Surrogate-model predictions

| crystal | space group | system | method | result |
|---|---|---|---|---|
| bixbyite Sc2O3 | - | Cd substituting Sc and migrating via a Sc vacancy, q = -4 | ML-predicted r2SCAN | migration enthalpy 2.38 eV |
| GaP | F-43m | interstitial S diffusion, zinc-blende, charge +1 | surrogate HSE06 | migration energy 1.29 eV |
| 3C-SiC | - | mobile interstitial P [+1] | ML-HSE06 | long-range migration barrier 1.88 eV |
| In2O3 | Ia-3 | Si_int^+2, bixbyite | surrogate r2SCAN | hopping barrier for long-range diffusion 1.54 eV |